Surrogate-model predictions

crystal & space group & system & functional & remark & result \\
\hline
wurtzite GaN & - & Ni$_\text{i}$-Cl$_\text{i}$ complex & surrogate HSE06 & shallow levels aren't counted & transition level above valence band (+1/0) 2.39 eV \\
monoclinic ZrO2 & P21/c & La on Zr's site next to interstitial Li & ML-predicted HSE06 & shallow levels aren't counted & transition level above valence band (+1/0) 0.6 eV \\
h-BN & P63/mmc & Si on B's site next to interstitial Ni & ML-estimated HSE06 & shallow levels aren't counted & transition level above valence band (+1/0) 3.21 eV \\
ordered Hf$_{0.5}$Zr$_{0.5}$O$_2$ & Pc & H$_\text{i}$-Ba$_\text{Hf}$ complex, ordered arrangement of the alloy atoms & estimated HSE06 & shallow levels aren't counted & transition level above valence band (+1/-1) 1.41 eV \\
monoclinic Ga$_2$O$_3$ & - & Y$_\text{Ga}$-Nb$_\text{Ga}$ complex & surrogate HSE06 & shallow levels aren't counted & transition level above valence band (+1/0) 3.58 eV \\
diamond cubic Si & - & Mg$_\text{Si}$-Ag$_\text{Si}$ complex & ML-HSE06 & shallow levels aren't counted & transition level above valence band (+1/0) 0.14 eV \\
Ga1 In1 O4 Zn1 & P2/m & W$_\text{In}$-B$_\text{In}$ complex, ordered arrangement of the alloy atoms & surrogate HSE06 & shallow levels aren't counted & transition level above valence band (+3/+2) 2.16 eV \\
zinc-blende GaP & F$\bar{4}$3m & Ni$_\text{Ga}$-N$_\text{P}$ complex & surrogate HSE06 & shallow levels aren't counted & transition level above valence band (0/-1) 0.28 eV \\
zinc-blende GaAs & - & Si$_\text{As}$-Al$_\text{Ga}$ complex & ML-estimated HSE06 & shallow levels aren't counted & transition level above valence band (0/-1) 0.01 eV \\
3C-SiC & F-43m & Sb on Si's site next to a vacancy of C & estimated HSE06 & shallow levels aren't counted & transition level above valence band (+3/+2) 0.78 eV \\
2H-MoS$_2$ & P6$_3$/mmc & V$_\text{Mo}$-In$_\text{Mo}$ complex & ML-HSE06 & shallow levels aren't counted & transition level above valence band (-1/-2) 0.45 eV \\
cubic BAs & F-43m & S on As's site next to interstitial Cl & ML-estimated HSE06 & shallow levels aren't counted & transition level above valence band (+1/0) 0.55 eV \\